The numbers that follow are not calculations or measurements: all are machine-learned estimates of what the specified method would give. Some random noise has been added.

Q: What is the ML-estimated r²SCAN interface segregation energy (referenced to the dopant inside the semiconductor, negative if the best interface site attracts it) for an extra vanadium atom between lattice sites at the interface between BaSi6 and Si(100) (remark: an idealized interface)? A: about -1.0 eV.
For a C–Fe defect pair (Cᵢ–Feᵢ) in fluorite cerium dioxide, the binding energy of the complex (energy cost of separating the pair) for neutral pair from neutral constituents expected from ML-estimated HSE is 3.6 eV.
Within ML-estimated HSE, the binding energy (positive if they attract) (between neutral defects) for a H dopant on a P site neighboring a Ta interstitial in zinc-blende GaP comes to 3.05 eV.
For Fe on Zr's site next to interstitial Cl in monoclinic ZrO2 (P21/c), we find the ML-estimated HSE binding energy (positive if they attract) (between neutral defects) to be 1.64 eV.
Based on ML-estimated HSE, the defect-pair binding energy for 1L WSe2 with Na occupying one W site sitting right next to a single Ga atom replacing W (remark: all defects neutral) is estimated at 0.9 eV.
The ML-estimated r2SCAN+rVV10 data give the work of separation after relaxation for Nb(110)/Zr-terminated CaZrO3(010) (orthorhombic perovskite type) with 7.8e14 P atoms per square centimetre between film and substrate (remark: this method failed a lab check: a work of adhesion's change between two substrates) as 0.76 J/m².
ML-estimated r²SCAN predicts the interface segregation energy (lowest-energy interface site minus semiconductor bulk site) for a single vanadium interstitial at the boundary between Si(100) and a film of a-AlO1.29N0.14 (remark: an idealized interface; a learned potential made the glass) to be about -0.10 eV.
